Calculated results with some random noise added

With approximate HSE06, we obtain for Sn on the Si sublattice directly beside a single Se atom replacing Si in silicon a CBM-referenced depth of ε(+1/0) of 0.19 eV.